Estimates for ideal, clean interfaces

At the ML-predicted r2SCAN+rVV10 level, Na(110) on Ta-ended Ta2N(0001) (ε-Fe2N structure) (remark: this method has passed no lab check, and failed one on pairs that react) shows a work of separation of 1.61 J/m².